{"compound": "MgSc2Bi2O9", "space_group": "Pmn21", "system": "at 300 K", "method": "ML-r²SCAN+rVV10", "median free path (heat carriers) [nm]": 64}
{"compound": "Zr2O9V2", "space_group": "C2/m, #12", "system": "T = 300 K", "method": "ML-DFT (r2SCAN)", "median free path (heat carriers) [nm]": 6}
{"compound": "HfMg4N4", "space_group": "I-4, #82", "system": "T = 300 K", "method": "ML-DFT (r2SCAN)", "median free path (heat carriers) [nm]": 83}
{"compound": "CdSrBa2Te4", "space_group": "P2/m, #10", "system": "T = 300 K", "method": "ML-r²SCAN+rVV10", "median free path (heat carriers) [nm]": 10}
{"compound": "Pb2BiKTe2Rb3", "space_group": "Amm2, #38", "system": "T = 300 K", "method": "ML-r²SCAN+rVV10", "median free path (heat carriers) [nm]": 9}
{"compound": "HfPd2Se4O16", "space_group": "C2/m, #12", "system": "T = 300 K", "method": "ML-DFT (r2SCAN)", "median free path (heat carriers) [nm]": 8}
{"compound": "SnTeO4", "space_group": "C2/m, #12", "system": "T = 300 K", "method": "ML-r²SCAN+rVV10", "median free path (heat carriers) [nm]": 39}
{"compound": "InGa2FeO6", "space_group": "C2/c", "system": "at 300 K", "method": "ML-DFT (r2SCAN)", "median free path (heat carriers) [nm]": 112}